Machine-learning estimates for possibly hypothetical materials:

[ML-DFT-r2SCAN] SrSiN2 (space group I-42d), at a temperature of 300 K: isotopically pure κ_ph = 9.0 W m-1 K-1